SnF₄(001) [I4/mmm] on KNdS₂(101̄4) [R3̄m], lattice match 2 was studied in ML-r2SCAN+rVV10 (remark: this method failed a lab check), where its work of separation W_sep equals 0.44 J m⁻². Within ML-r2SCAN+rVV10, Fm-3m LaTe(100) on P-3m1 MgI2(01-11), fit 3 (remark: this method failed a lab check) is found to have a work of separation W_sep of 0.40 J m⁻². K₃OI(100) [Pm3̄m] on HfO₂(001) [P4₂/nmc] was studied in ML-r2SCAN+rVV10 (remark: this method failed a lab check), where its work of separation W_sep equals 1.34 J m⁻². Within ML-r2SCAN+rVV10, BaO(100) [Fm3̄m] on BeS(111)B [F4̄3m] (remark: this method failed a lab check) is found to have a work of separation W_sep of 1.69 J m⁻². Al(111) [Fm3̄m] on TaO₂(101) [P4₂/mnm], lattice match 2 was studied in ML-r2SCAN+rVV10 (remark: this method failed a lab check), where its work of separation W_sep equals 1.70 J m⁻². Within ML-r2SCAN+rVV10, V(100) [Im3̄m] on MnO₂(100) [P4₂/mnm] (remark: this method failed a lab check) is found to have a work of separation W_sep of 5.51 J m⁻². Within ML-r2SCAN+rVV10, TeO₂(100) [P4₁2₁2] on Mg₄Nb₂O₉(0001) [P3̄c1] (remark: this method failed a lab check) is found to have a work of separation W_sep of 1.00 J m⁻². Within ML-r2SCAN+rVV10, Sr₃SnO(110) [Pm3̄m] on ZnSe₂(100) [Pa3̄] (remark: this method failed a lab check) is found to have a work of separation W_sep of 1.63 J m⁻². Within ML-r2SCAN+rVV10, P-3m1 BaMg2P2(0001) on Fm-3m Li2Se(111) (remark: this method failed a lab check) is found to have a work of separation W_sep of 0.68 J m⁻². Within ML-r2SCAN+rVV10, YF₃(010) [Pnma] on Cu₂CdSiTe₄(103) [I4̄2m] (remark: this method failed a lab check) is found to have a work of separation W_sep of 0.29 J m⁻². R-3m Y2C(0001) on Pm-3m YPd3(111) was studied in ML-r2SCAN+rVV10 (remark: this method failed a lab check), where its work of separation W_sep equals 2.93 J m⁻². Ni₃N(112̄1) [P6₃22] on GeF₂(011) [P2₁2₁2₁] was studied in ML-r2SCAN+rVV10 (remark: this method failed a lab check), where its work of separation W_sep equals 1.10 J m⁻². Cs₂ZrCl₆(111) [Fm3̄m] on GaAs(100) [F4̄3m] was studied in ML-r2SCAN+rVV10 (remark: this method failed a lab check), where its work of separation W_sep equals 0.23 J m⁻². Within ML-r2SCAN+rVV10, FeAs₂(101) [Pnnm] on HfZrO₄(001) [P2₁] [ferroelectric hafnia (100)], lattice match 2 (remark: this method failed a lab check) is found to have a work of separation W_sep of 1.11 J m⁻². Within ML-r2SCAN+rVV10, RuP₂(010) [Pnnm] on Li₃P(101̄0) [P6₃/mmc] (remark: this method failed a lab check) is found to have a work of separation W_sep of 0.93 J m⁻². Within ML-r2SCAN+rVV10, Al₂O₃(100) [C2/m] on AgAlO₂(101̄0) [P6₃/mmc] (remark: this method failed a lab check) is found to have a work of separation W_sep of 0.72 J m⁻².